Surrogate-model predictions for known or invented materials.

amorphous Si41Hf32Ag16B11 oxide was studied in ML-r²SCAN with HSE06's shift (remark: a learned potential made the glass; this method failed a lab check), where its estimated Eg (Tauc) equals 5.27 eV.